ML estimates for real and hypothetical materials (not simulated directly):

SiO₂(0001) (quartz type)/CoAl(110) interface by ML-r2SCAN+rVV10 with HSE06 band edges => electron barrier 2.9 eV
Tl(0001) on HfO2(001) (baddeleyite structure) by ML-r2SCAN+rVV10 with HSE06 band edges => electron barrier 1.4 eV
bixbyite-structured Sc₂O₃(110)/Al(001) interface by ML-r2SCAN+rVV10 with HSE06 band edges => electron barrier 1.5 eV
andalusite-structured Al₂SiO₅(001)/Ga(010) interface by ML-r2SCAN+rVV10 with HSE06 band edges => electron barrier 3.3 eV
fluorite-structured SrF₂(111)/K(110) interface by ML-r2SCAN+rVV10 with HSE06 band edges => electron barrier 1.3 eV
Al₂O₃(100) (β-gallia type)/TiN(001) interface by ML-r2SCAN+rVV10 with HSE06 band edges => electron barrier 1.5 eV
lithium niobate-structured LiTaO₃(112̄0)/Al₃Sc(111) interface by ML-r2SCAN+rVV10 with HSE06 band edges => electron barrier 0.9 eV
TiO₂(101) (anatase type)/Os(0001) interface by ML-r2SCAN+rVV10 with HSE06 band edges => electron barrier 0.3 eV
Sn-terminated orthorhombic perovskite-structured CaSnO₃(010)/CuPd(110) interface by ML-r2SCAN+rVV10 with HSE06 band edges => electron barrier 1.7 eV
andalusite-structured Al₂SiO₅(001)/Sn(100) interface by ML-r2SCAN+rVV10 with HSE06 band edges => electron barrier 3.5 eV
rutile-structured SnO₂(101)/Sn(100) interface by ML-r2SCAN+rVV10 with HSE06 band edges => electron barrier -0.2 eV
Ru(0001) on YF3(010) (β-YF3 structure) by ML-r2SCAN+rVV10 with HSE06 band edges => electron barrier 3.8 eV
calcite-structured CaCO₃(101̄4)/Cu(001) interface by ML-r2SCAN+rVV10 with HSE06 band edges => electron barrier 3.5 eV
SiO₂(101) (α-cristobalite type)/Al(111) interface by ML-r2SCAN+rVV10 with HSE06 band edges => electron barrier 3.2 eV
TiO2-terminated cubic perovskite-structured BaTiO₃(001)/Co(0001) interface by ML-r2SCAN+rVV10 with HSE06 band edges => electron barrier 0.1 eV
Ag(111) on Zr-ended CaZrO3(010) (orthorhombic perovskite structure) by ML-r2SCAN+rVV10 with HSE06 band edges => electron barrier 2.3 eV
TiN(001) on KMgF3(110) (cubic perovskite structure) by ML-r2SCAN+rVV10 with HSE06 band edges => electron barrier 2.0 eV
Sn-terminated orthorhombic perovskite-structured CaSnO₃(010)/Ba(110) interface by ML-r2SCAN+rVV10 with HSE06 band edges => electron barrier 0.2 eV
fluorite-structured CdF₂(110)/Cu(001) interface by ML-r2SCAN+rVV10 with HSE06 band edges => electron barrier 0.7 eV
In₂O₃(011̄2) (corundum type)/Sn(100) interface by ML-r2SCAN+rVV10 with HSE06 band edges => electron barrier -0.3 eV
CuAu(101) on SiO2(111) (α-cristobalite structure) by ML-r2SCAN+rVV10 with HSE06 band edges => electron barrier 5.1 eV
Co(0001) on TiO2(100) (rutile structure) by ML-r2SCAN+rVV10 with HSE06 band edges => electron barrier 0.4 eV
M′-fergusonite-structured YTaO₄(1̄11)/Rh(001) interface by ML-r2SCAN+rVV10 with HSE06 band edges => electron barrier 2.3 eV
lithium niobate-structured LiTaO₃(112̄0)/Pd(111) interface by ML-r2SCAN+rVV10 with HSE06 band edges => electron barrier 2.0 eV
Hf-terminated orthorhombic perovskite-structured SrHfO₃(101)/Fe(110) interface by ML-r2SCAN+rVV10 with HSE06 band edges => electron barrier 2.4 eV
cubic perovskite-structured KMgF₃(110)/Ga(010) interface by ML-r2SCAN+rVV10 with HSE06 band edges => electron barrier 3.3 eV
Sr-terminated orthorhombic perovskite-structured SrSnO₃(010)/Rh(111) interface by ML-r2SCAN+rVV10 with HSE06 band edges => electron barrier 0.7 eV
rutile-structured MgF₂(100)/Ti(0001) interface by ML-r2SCAN+rVV10 with HSE06 band edges => electron barrier 2.4 eV
Sr-terminated orthorhombic perovskite-structured SrZrO₃(101)/In(101) interface by ML-r2SCAN+rVV10 with HSE06 band edges => electron barrier 1.5 eV
Pd(111) on MgGa2O4(001) (spinel structure) by ML-r2SCAN+rVV10 with HSE06 band edges => electron barrier 2.1 eV
rhombohedral trifluoride-structured AlF₃(101̄0)/AgMg(110) interface by ML-r2SCAN+rVV10 with HSE06 band edges => electron barrier 2.3 eV
rock salt-structured BaO(001)/RuAl(110) interface by ML-r2SCAN+rVV10 with HSE06 band edges => electron barrier 1.2 eV